Estimates, from a fitted model

For each compound: ML-estimated Debye characteristic temperature [kelvin]; ML-estimated heat of formation [eV/atom]; ML-estimated melting point T_m [K]; ML-estimated atomic volume Ω [Å³]
Ce0.41Sm0.59: 146, -0.05, 1100, 33.9
HfTaV: 198, -0.06, 2000, 18.31
Mn6Te2Rh: 262, -0.24, 1400, 16.48
SrMn0.4Ga0.6Ge: 266, -0.54, 1300, 24.5
EuFe1.82Ni0.18As2 [I4/mmm, No. 139]: 240, -0.68, 1400, 18.46
Pd0.31Pt0.69 [Fm-3m]: 253, -0.01, 1900, 14.93
Ag0.9Cu0.1AlSiSe4: 230, -0.67, 1100, 23.9
LaInSeSO: 238, -2.1, 1500, 21.9
K2Co2O3: 285, -1.4, 1300, 17.37
B13Yb [Fm-3c, No. 226]: 908, -0.30, 2400, 7.95
LuSi8Fe4: 607, -0.42, 1600, 13.17
Pd2Rh: 348, 0.04, 1800, 14.39
Ba0.69Sr0.31Pb3: 129, -0.45, 990, 32.6
Ce2HfAg9Sb3S14: 201, -0.71, 1100, 22.1
As0.11Mo0.89Mn2 [P6/mmm]: 432, -0.08, 1700, 13.09
Nb5Sb0.02Sn1.98Al [I4/mcm, No. 140]: 342, -0.31, 2000, 18.30